# Approximate values from a learned model for possibly hypothetical materials

At the ML-r2SCAN+rVV10 level, MgEr$_{2}$Se$_{4}$ (space group #227) (300 K) shows a κ$_{L}$ (isotopically pure) of 5.4 W/mK.
At the ML-r2SCAN meta-GGA level, RaSiF6 (space group R-3m) shows an optical dielectric constant calculated with r2SCAN of 2.19.
At the ML-r2SCAN meta-GGA level, SrB$_{2}$Se$_{4}$ (space group #66) (remark: without LO-TO splitting) shows a highest phonon wavenumber at q = 0 (without LO–TO splitting) of 683 1/cm.
According to ML-r2SCAN with hybrid band edges, the GaN–amorphous Ga$_{0.6}$Hf$_{0.4}$O$_{1.7}$ interface (remark: a learned potential made the glass; this method failed a lab check) has a conduction-band offset ΔE$_{c}$ (Ga$_{0.6}$Hf$_{0.4}$O$_{1.7}$ minus GaN) of 1.11 eV.
At the ML-r2SCAN+rVV10 level, amorphous Co67Si33 oxide (remark: a learned potential made the glass) shows a density ρ of 4.04 g/cc.
According to ML-r2SCAN+rVV10, NpLiSbS$_{4}$ (space group #74) has a formation energy from the elements of -1.22 eV/atom.
According to ML-r2SCAN meta-GGA, LuBiSr$_{3}$O$_{6}$ (space group #15) has a conduction-band effective mass of 1.48 mₑ.
At the ML-r2SCAN meta-GGA level, the crystalline ZrMn–amorphous HfO$_{2}$ interface (remark: a learned potential made the glass) shows an ideal work of separation with unrelaxed surfaces of 3.69 J m-2.
At the ML-r2SCAN meta-GGA level, AlPtU (space group #189) shows a formation energy from the elements of -0.88 eV/atom.
According to ML-r2SCAN meta-GGA, ZnSm3InGa4TiO15 (space group C2/m) (remark: without LO-TO splitting) has a highest phonon wavenumber at q = 0 (without LO–TO splitting) of 769 1/cm.
At the ML-HSE06 hybrid DFT level, interstitial H in PtS (space group P42/m) (remark: further charges may be stable) shows a (0/+) donor level above the valence band of 1.23 eV.
At the ML-r2SCAN+rVV10 level, amorphous Ag66Ga19As15 oxide (remark: a learned potential made the glass) shows a Young's modulus E of 62 GPa.
According to ML-r2SCAN+rVV10, an Au$_{2}$MgGeS$_{4}$(101) slab (space group #121) (from the bulk band edges) has an E$_{vac}$ − E$_{VBM}$ of 5.72 eV.
At the ML-HSE06 hybrid DFT level, InYBaO$_{4}$ (space group #29) shows a static dielectric constant κ of 17.1.
At the ML-DD-RSH-CAM level, Mg on Zn's site in Zn4TeSe3 (space group R3m) (remark: further charges may be stable) shows a (-/0) acceptor level above the valence band of 2.14 eV.
According to ML-r2SCAN meta-GGA, Cr$_{2}$CsF$_{7}$ (space group #15) has a static dielectric constant κ of 6.49.
According to ML-r2SCAN+rVV10, the Mg_As + As_Mg antisite pair in Ga$_{2}$MgSiAs$_{4}$ (space group #121) (charge: 0) has a formation energy of a close antisite pair of 2.91 eV.
According to ML-r2SCAN+rVV10, yttrium monoselenide (YSe) (space group #225) has a shear elastic modulus of 35.8 GPa.
At the ML-r2SCAN meta-GGA level, the Ga$_{2}$AsP (110)–Ti$_{5}$Si$_{3}$ interface shows an interfacial energy per unit area (γ$_{int}$) of 0.58 J m-2.
According to ML-r2SCAN+rVV10, a tetragonal IrO$_{2}$ (101)/monoclinic AlNbO$_{4}$ (001) junction (remark: this method failed a lab check) has a W$_{sep}$ of 1.76 J m-2.
According to ML-r2SCAN meta-GGA, V$_{3}$Se$_{5}$ (space group #86) has a formation energy from the elements of -0.88 eV/atom.
According to ML-r2SCAN+rVV10, the Ce (001)/MgGa$_{2}$O$_{4}$ (001) (spinel type) interface (remark: this method failed a lab check) has a W$_{sep}$ of 1.62 J m-2.
According to ML-r2SCAN meta-GGA, Ga$_{2}$AuZr$_{2}$ (space group #127) has a bulk elastic modulus of 135 GPa.
According to ML-HSE06 hybrid DFT, a Zr substitutional on Y (Zr$_{Y}$) in yttrium orthovanadate (YVO$_{4}$) (space group #63) (remark: further charges may be stable) has a (0/+) donor level above the valence band of 3.76 eV.